Approximate values: calculated results with some random noise added.

Within approximate r2SCAN (VASP, relaxed, force limit: 0.01), the segregation energy ΔE_seg vs. bulk for Se in a void of the film (site 2, with 2 Ti and 6 Si as neighbours) at a contact of amorphous Ti0.50Si0.50 on Si, sample 1 comes to about -1.7 eV.
The table lists the approximate HSE06 interface segregation energy E_seg with respect to bulk Ge for Mg_Ge or Mg_Si at the Ge/Si(110) interface (1.59×10¹⁴ per cm²) as 0.1 eV.
Next is nickel in silver at 800 K, where approximate r2SCAN puts the strongest segregation energy at -0.5 eV.
For reference, the approximate r2SCAN+rVV10 with HSE06 band edges Schottky barrier height for electrons for the RuAl(110)–Sr-terminated orthorhombic perovskite-structured SrHfO3(010) interface is 2.46 eV.
Approximate r2SCAN predicts the metastable (+4/+3) CTL above the VBM for Si on Al's site next to a vacancy of N in wurtzite AlN (P63mc) (remark: Si_Al–v_N(+4) may not be converged) to be about 0.2 eV.
For a system consisting of the hafnium-oxygen pair (Hf_In–O_i) in bixbyite indium(III) oxide, the approximate r2SCAN binding energy E_b (Hf_In^+1 + O_i^-2 → (Hf_In-O_i)^-1, isolated defects minus complex) is about 1.7 eV.
The approximate HSE06 result for the interface segregation energy E_seg with respect to bulk Ge of Sn in place of Ge at the interface of GaAs on Ge(001) (1.55×10¹⁴ per cm²) is -0.13 eV.
Method: approximate r2SCAN (Ansatz, relaxing); property: GB segregation energy E_seg per defect; structure: a Σ5(310) Cu grain boundary with S at interstitial site 1 and O at the loose substitutional site; value: about -1.23 eV.
Density functional theory with approximate r2SCAN+rVV10 with HSE06 band edges puts the barrier height for electrons going from Mo0.75W0.25Se2 to PtSSe for 1L-PtSSe/1L-Mo0.75W0.25Se2 at 0.08 eV.
This section concerns V_In-mediated Sn_In diffusion in bixbyite indium(III) oxide (Ia-3, q=-2), whose energy of the highest-lying transition state in which the impurity atom moves in approximate r2SCAN is 2.7 eV.
The approximate r2SCAN (VASP, relaxed) data give the segregation energy ΔE_seg vs. bulk for B substituting for Si in plane 5 (site 1, 4 Si neighbors) at the a-Ti0.50Si0.50/Si interface, sample 17 as about -0.4 eV.
The approximate r2SCAN prediction for the energy barrier for three-dimensional migration of Mg_i diffusion in ZnTe (zinc telluride) (q=+2) is about 0.3 eV.
Entry for Fm-3m SrF2(111) on Fddd RuGa2(001): approximate r2SCAN+rVV10 with HSE06 band edges barrier height for electrons going from RuGa2 to SrF2 = 2.26 eV.
The energy barrier for three-dimensional migration that approximate r2SCAN assigns to Au migration by the interstitial mechanism in Y3Al5O12 (Ia-3d, garnet, charge +1) is 0.80 eV.
Using approximate HSE06, we find that the E_m in the (0 0 1) plane for Cd migration by the vacancy mechanism in BeO (P63mc, wurtzite, on Be's site, paired with a vacancy of Be, charge -2) is about 1.4 eV.
